- Sr2Pd4NiGe3 (P-4m2): ML-r2SCAN shear modulus μ 24.9 GPa